Rough figures, taken from calculations and perturbed at random

m-HfO$_2$, Sr substituting for Hf neighboring interstitial Cu (Sr$_{Hf}$–Cu$_{i}$) | approximate HSE06 hybrid DFT (remark: the host may rearrange around Sr_Hf–Cu_i(-3)) | complex binding energy ((Sr$_{Hf}$–Cu$_{i}$) (q = -3) from Sr$_{Hf}$ (q = -2) + Cu$_{i}$ (q = -1), positive means attraction) 0.1 eV